Machine-learning estimates, not calculations

compound  functional  remark  ideal work of separation [J m⁻²]
cubic SrTiO$_{3}$(100) covered by tetragonal TaMoN(001)  estimated r2SCAN+rVV10  this method failed a lab check: work of separation  1.63
C54-structured TiSi$_{2}$(010) covered by Ni(001)  estimated r2SCAN+rVV10  this method has passed no lab check, and failed one on pairs that react  4.87
I4/mmm Y2BiO2(001) on Pm-3m SrTiO3(100)  estimated r2SCAN+rVV10  this method failed a lab check: work of separation  2.88
WC-type ZrTe(10$\bar{1}$1) covered by tetragonal NbPd$_{3}$(112)  estimated r2SCAN+rVV10  -  2.83
rhombohedral Ba$_{2}$NF(10$\bar{1}$4) covered by monoclinic NdS$_{2}$(100)  estimated r2SCAN+rVV10  -  1.11
cubic SnTe(110) covered by tetragonal TiAl(101)  estimated r2SCAN+rVV10  this method failed a lab check: work of separation  1.42
hexagonal LaGa$_{2}$(10$\bar{1}$1) covered by bcc Ra(110)  estimated r2SCAN+rVV10  -  1.24
orthorhombic Na$_{2}$PtO$_{2}$(011) covered by antifluorite Na$_{2}$Te(110)  estimated r2SCAN+rVV10  -  0.62